Estimates from a network trained on simulations for materials that may not exist (not first-principles results)

ML-r2SCAN+rVV10 run on TlGeSe2 (Pnma, No. 62) finished: estimated direct band gap with SOC = 1.21 eV
ML-r2SCAN shifted to the HSE06 gap run on Ag4AlZr2Sr2F19 (C2, No. 5) finished: estimated onset energy in excess of the band gap Eg = 0.924 eV